Machine-learning estimates, not calculations

formula & method & remark & work of separation [J m⁻²] \\
\hline
HoTl (110) [Pm$\bar{3}$m] deposited on LaPt$_{2}$ (110) [Fd$\bar{3}$m] & surrogate r²SCAN+rVV10 & - & 2.87 \\
C2/m CuAl(11-2) on Im-3m Li(110) & surrogate r²SCAN+rVV10 & - & 1.91 \\
boron suboxide (0001) [R$\bar{3}$m] deposited on magnesium hydride (101) [P4$_{2}$/mnm] & surrogate r²SCAN+rVV10 & - & 3.18 \\
calcium sulfide (100) [Fm$\bar{3}$m] deposited on dicalcium germanide (001) [Pnma] & surrogate r²SCAN+rVV10 & - & 0.75 \\
Ca$_{2}$PI (0001) [R$\bar{3}$m] deposited on zinc telluride (110) [F$\bar{4}$3m] & surrogate r²SCAN+rVV10 & - & 0.15 \\
iridium oxide (100) [P4$_{2}$/mnm] deposited on pentatitanium trisilicide (10$\bar{1}$1) [P6$_{3}$/mcm] & surrogate r²SCAN+rVV10 & - & 5.51 \\
Ta$_{5}$B$_{6}$ (010) [Cmmm] deposited on PaAs$_{2}$ (001) [P4/nmm] & surrogate r²SCAN+rVV10 & - & 2.41 \\
ZrRu (111) [Pm$\bar{3}$m] deposited on zinc selenide (110) [F$\bar{4}$3m] & surrogate r²SCAN+rVV10 & this method failed a lab check: work of separation & 2.13 \\
Cmcm FeAl6(100) on Fm-3m DyH2(110) & surrogate r²SCAN+rVV10 & - & 1.69 \\
copper (100) [Fm$\bar{3}$m] deposited on SrMg (110) [Pm$\bar{3}$m] & surrogate r²SCAN+rVV10 & - & 2.07 \\
hafnium nitride (100) [Fm$\bar{3}$m] deposited on osmium (10$\bar{1}$0) [P6$_{3}$/mmc] & surrogate r²SCAN+rVV10 & - & 4.11 \\
P4/nmm TaMoN(001) on Fddd Sc2Se3(001) & surrogate r²SCAN+rVV10 & this method failed a lab check: work of separation & 0.89 \\
interface between cerium (111) and lanthanum aluminate (10$\bar{1}$0) & surrogate r²SCAN+rVV10 & this method failed a lab check: a work of adhesion's change between two substrates & 1.95 \\
Fd-3m YPt2(111) on P4/mmm NbRu(110) & surrogate r²SCAN+rVV10 & - & 4.16 \\
cesium lead bromide (010) [Pnma] deposited on rubidium selenide (110) [Fm$\bar{3}$m] & surrogate r²SCAN+rVV10 & - & 0.66 \\
strontium fluoride (110) [Fm$\bar{3}$m] deposited on AlGaAs$_{2}$ (112) [P$\bar{4}$m2] [zincblende (110)] & surrogate r²SCAN+rVV10 & - & 0.91 \\
silver (111) [Fm$\bar{3}$m] deposited on iron (100) [Im$\bar{3}$m] & surrogate r²SCAN+rVV10 & - & 2.37 \\
V$_{3}$Ge (100) [Pm$\bar{3}$n] deposited on niobium tetratelluride (100) [P4/mcc] & surrogate r²SCAN+rVV10 & - & 2.29 \\
I4/mcm Ir3Si(101) on 4H SiC(10-10) & surrogate r²SCAN+rVV10 & this method failed a lab check: work of separation & 3.76 \\
titanium trialuminide (001) [I4/mmm] deposited on Cs$_{2}$Se$_{3}$ (010) [Cmc2$_{1}$] & surrogate r²SCAN+rVV10 & this method failed a lab check: work of separation & 1.55 \\
Pnma Ni2Si(101) on Pa-3 PdAs2(111) & surrogate r²SCAN+rVV10 & - & 2.63 \\
sodium bifluoride (01$\bar{1}$2) [R$\bar{3}$m] deposited on dicalcium silicate (110) [Pnma] & surrogate r²SCAN+rVV10 & - & 0.73 \\
iron platinum (001) [P4/mmm] deposited on zinc tin antimonide (100) [I$\bar{4}$2d] & surrogate r²SCAN+rVV10 & this method failed a lab check: work of separation & 2.7 \\
P63/mmc Ti2AlC(0001) on Pnma SrRuO3(010) & surrogate r²SCAN+rVV10 & - & 5.73 \\
Co$_{2}$FeAl (111) [Fm$\bar{3}$m] deposited on cesium dichloroiodide (11$\bar{2}$0) [R$\bar{3}$m] & surrogate r²SCAN+rVV10 & this method failed a lab check: work of separation & 1.77 \\
LaZn$_{5}$ (11$\bar{2}$1) [P6/mmm] deposited on Nb$_{5}$B$_{6}$ (010) [Cmmm] & surrogate r²SCAN+rVV10 & - & 3.33 \\
Cmme Pb2OClF(111) on P-3m1 AgScSe2(10-10) & surrogate r²SCAN+rVV10 & - & 1.05 \\
VTc (100) [Pm$\bar{3}$m] deposited on indium bismuthide (001) [P4/nmm] & surrogate r²SCAN+rVV10 & - & 2.74 \\
LuPd (111) [Pm$\bar{3}$m] deposited on barium tungstate (001) [I4$_{1}$/a] & surrogate r²SCAN+rVV10 & this method failed a lab check: work of separation & 1.24 \\
cobalt (111) [Fm$\bar{3}$m] deposited on dinickel silicide (101) [Pnma] & surrogate r²SCAN+rVV10 & - & 4.29 \\
aluminum (111) [Fm$\bar{3}$m] deposited on cadmium selenide (10$\bar{1}$0) [P6$_{3}$mc] & surrogate r²SCAN+rVV10 & this method failed a lab check: work of separation & 0.7 \\
interface between zirconium (0001) and β-gallia-structured gallium oxide (100) & surrogate r²SCAN+rVV10 & this method failed a lab check: a work of adhesion's change between two substrates & 2.15 \\